formula; method; dens. [g/cm3]
amorphous Ge16Se59Te25; an ML model of a learned potential; 4.50
amorphous Al83Si17 oxide; an ML model of a learned potential; 2.82
a-Si₀.₆₃Sr₀.₂₇Ta₀.₁O₁.₇₈; an ML model of a learned potential; 3.49
a-Si₀.₃₄Mg₀.₂₅Y₀.₂₃Sc₀.₁₈O₁.₅₄₅; an ML model of a learned potential; 3.57
amorphous Si53Y22Sc22Ti3 oxynitride with 25% N; an ML model of a learned potential; 3.53
a-As₃₇Se₅Si₃₄Te₂₄; an ML model of a learned potential; 4.18
amorphous As19Se61S20; an ML model of a learned potential; 3.75
a-Si₀.₇₈Sr₀.₁₄Al₀.₀₅Ti₀.₀₃O₁.₈₃₅; an ML model of a learned potential; 2.54
a-As₂₆Ge₂₄Sb₁₁Se₉Te₃₀; an ML model of a learned potential; 5.21
a-Ga₃₉Te₆₁; an ML model of a learned potential; 5.09
amorphous Se23Si10S67; an ML model of a learned potential; 2.34
a-Al₀.₅₉Si₀.₄₁OxNy (N/(N+O) = 0.18); an ML model of a learned potential; 2.75
amorphous Si10Ga36S54; an ML model of a learned potential; 3.11
a-Si₀.₃₇Sr₀.₂₉Al₀.₂₈Y₀.₀₆O₁.₅₄; an ML model of a learned potential; 3.32
a-As₄₁S₄₆Se₁₃; an ML model of a learned potential; 3.28
amorphous As11Te38Se51; an ML model of a learned potential; 4.88
amorphous Sb10Si4Te71S15; an ML model of a learned potential; 5.32
amorphous Si70Y20Sc10 oxide; an ML model of a learned potential; 2.92
a-Al₀.₅₄Y₀.₂₆Si₀.₂O₁.₆; an ML model of a learned potential; 3.45
a-Ta₀.₄₁Si₀.₄Mg₀.₁₉O₂.₀₁₅; an ML model of a learned potential; 4.68
amorphous Ge55Te45; an ML model of a learned potential; 5.32
a-As₂₉Sb₁₅Se₅₆; an ML model of a learned potential; 4.59
a-Si₀.₅₄Mg₀.₄₆O₁.₅₄; an ML model of a learned potential; 2.56
a-Ta₀.₆₉Si₀.₂₇Sr₀.₀₄O₂.₃₀₅; an ML model of a learned potential; 5.47